KTaO3/K0.5Na0.5TaO3 on Ba0.5Pb0.5TiO3(001) by an ML model of a dielectric-dependent hybrid with spin–orbit coupling (remark: this method failed a lab check) -> valence band offset Ev(KTaO3) − Ev(K0.5Na0.5TaO3) -0.02 eV
amorphous Hf0.7Al0.3O1.85 on a Si substrate by ML-r2SCAN with hybrid band edges (remark: a learned potential made the glass; this method failed a lab check) -> electron tunneling barrier 1.57 eV
lanthanum silicon titanium oxide glass (La0.56Si0.37Ti0.07O1.72) by an ML model of a learned potential -> dens. 4.90 g/cm3
amorphous La0.9Ca0.1O1.24N0.14 on monolayer MoTe2 by ML-r2SCAN with hybrid band edges (remark: a learned potential made the glass; this method failed a lab check) -> electron tunneling barrier 2.57 eV
Ba5RhAg2 intermetallic (space group C2/c) by ML-r2SCAN -> estimated bandgap 0.00 eV
thallium strontium oxide (Tl2Sr2O5) (space group C2/m), (110) face by ML-r2SCAN -> ionisation energy 4.64 eV
YSr4Al5Sn intermetallic (space group P-6m2) by ML-r2SCAN -> unscreened plasma frequency 2.10 eV
GaSiON glass (24.3 at.% Ga, 19.1 at.% Si, 21 at.% O and 35.7 at.% N) by ML-r2SCAN (remark: a learned potential made the glass) -> static k value 10.5
La2Mg2Be2TeSe6 (space group C2) by ML-HSE06 -> electronic dielectric constant 6.66
Au3Ga in contact with amorphous Al2O3 by ML-r2SCAN (remark: a learned potential made the glass) -> W_sep (unrelaxed) 0.84 J/m^2
MoNi4 contact to 6H-SiC(0001) by ML-r2SCAN -> interface energy 1.22 J/m^2
mercury magnesium bismuth arsenide (HgMg3BiAs7) (space group P21) by ML-r2SCAN+rVV10 -> ΔEf -0.29 eV atom⁻¹
Rb3ZnSn2HgAs5 (space group P-1) by ML-r2SCANh -> electronic dielectric constant 8.0
CdTe (space group P63mc), Ru on Cd's site by ML-HSE06 (remark: further charges may be stable) -> donor level (0/+) above Ev 0.38 eV
Mn3(SeO3)4 (space group P-1), (100) surface by ML-r2SCAN+U -> ionisation energy 6.03 eV
Cr2RuMg9 intermetallic (space group P4/mmm) by ML-r2SCAN -> estimated bandgap 0.00 eV